* dicobalt silicide on a silicon(110) substrate, with segregated Sb: ML-r²SCAN interfacial energy 0.68 J/m2